Approximate values from a learned model for materials that may not exist

Mg4Zn8P3S3N3 (space group Cmcm) by ML-HSE06 => predicted band gap Eg 1.8 eV
tetragonal CoGa3(001)/tetragonal zinc cyanamide (110) by ML-r2SCAN+rVV10 with HSE06 band edges (remark: this method failed a lab check) => n-SBH 2.6 eV